Surrogate-model predictions

Formula	Space group	Case	Functional	Migration barrier [eV]
InGaAs$_2$	P-4m2	migration of the H interstitial, ordered zinc-blende, -1 charge state	ML-predicted DFT-r2SCAN	0.72
ZrO$_2$ (zirconium dioxide)	P2$_1$/c	migration of the Cr interstitial, monoclinic, +1 charge state	ML-estimated DFT-HSE06	2.7